{"compound": "Sr2MnNi2", "space_group": "Immm", "method": "ML-DFT-r2SCAN", "abs. cross section per particle volume (small sphere in water, 400–700 nm) [μm²/μm³]": 20}
{"compound": "CuAuGa4", "space_group": "P4/mmm, #123", "method": "ML-DFT-r2SCAN", "L* value": 87}
{"compound": "SrFeO2Cl", "space_group": "C2/m", "method": "ML-r2SCAN+U", "density-of-states mass of conduction electrons [mₑ]": 20}
{"compound": "Mg2Al2Te2Se3", "space_group": "P-3m1, #164", "method": "ML-r2SCAN+rVV10", "vib. free energy (600 K) [meV per atom]": -162}
{"compound": "OsPb4Se8", "space_group": "P-3m1, #164", "method": "ML-DFT-r2SCAN", "Fermi-level spin polarization [%]": 5}
{"compound": "CaSnSe3", "space_group": "R-3", "method": "ML-r2SCAN+rVV10", "pressure derivative of the band gap [meV/GPa]": 48}
{"compound": "LiEuO2", "space_group": "P21/c", "method": "ML-DFT-r2SCAN", "vib. free energy (100 K) [meV per atom]": 55}
{"compound": "TcF3", "space_group": "Pmmn, #59", "method": "ML-r2SCAN+rVV10", "specific heat at constant volume at 298 K [kJ/(kg K)]": 0.53}